Ti₂CO₆(111̄) surface (Cc) by ML-r2SCAN+rVV10 → surface formation energy 0.83 J/m²
Pd4Au2Sn (P1), (010) surface by ML-r²SCAN → surface formation energy 1.23 J/m²
samarium cobalt gold boride SmCo₂AuB₂ (Cmmm), (010) surface by ML-r²SCAN → surface formation energy 1.55 J/m²
AcMg2Si2 (P4/mmm), (221) surface by ML-r²SCAN → surface formation energy 1.04 J/m²
Ac₄O₃N(110) surface (Pm3̄m) by ML-r²SCAN → surface formation energy 0.82 J/m²
Zn-In-Bi-Au compound Zn₃In₁₄Bi₇Au₂₂ (R3̄m), (011̄8) surface by ML-r²SCAN → surface formation energy 0.59 J/m²
scandium cobalt carbide ScCoC (P4₂/mmc), (100) surface by ML-r²SCAN → surface formation energy 2.26 J/m²
potassium magnesium tungsten oxide K₄MgW₃O₁₂ (P1̄), (010) surface by ML-r²SCAN → surface formation energy 0.27 J/m²
Zr3Ta2C4 (P-3m1), (10-13) surface by ML-r²SCAN → surface formation energy 2.03 J/m²
La-Zn-Pt compound La₃Zn₄Pt₄ (Immm), (015) surface by ML-r²SCAN → surface formation energy 1.04 J/m²
Lu₁₆O₁₅Te₈S(221̄) surface (Cm) by ML-r²SCAN → surface formation energy 0.70 J/m²
zinc hafnium nitride Zn₃Hf₅N (P6₃/mcm), (101̄0) surface by ML-r²SCAN → surface formation energy 1.82 J/m²
Zr₈C₇O₂(011̄2) surface (P3̄m1) by ML-r²SCAN → surface formation energy 1.63 J/m²
Ba-Cu-Ga compound BaCuGa₄ (Pmma), (001) surface by ML-r²SCAN → surface formation energy 0.61 J/m²
Ni-Rh compound Ni₄Rh₃ (I4/mmm), (211) surface by ML-r²SCAN → surface formation energy 2.36 J/m²
Nb₂VCr₃Si₃Ir₃(010) surface (Ibam) by ML-r²SCAN → surface formation energy 2.42 J/m²
K₁₂Ti₁₂TeS₂₉(021) surface (C2) by ML-r²SCAN → surface formation energy 0.31 J/m²
La15VSe16 (Im-3m), (100) surface by ML-r2SCAN+rVV10 → surface formation energy 0.69 J/m²
scandium zirconium nitride Sc₃ZrN₄ (R3̄m), (011̄8) surface by ML-r²SCAN → surface formation energy 1.44 J/m²
copper cobalt germanide CuCoGe (Pnma), (112) surface by ML-r²SCAN → surface formation energy 1.36 J/m²
Na2Pd3Sn5 (Cmc21), (100) surface by ML-r²SCAN → surface formation energy 0.65 J/m²
magnesium indium telluride MgIn₄Te₇ (P2₁), (201̄) surface by ML-r²SCAN → surface formation energy 0.30 J/m²
YAcO₂Te(001) surface (Cmcm) by ML-r2SCAN+rVV10 → surface formation energy 1.07 J/m²
Ta-Ag compound TaAg₃ (Pm3̄m), (310) surface by ML-r²SCAN → surface formation energy 1.41 J/m²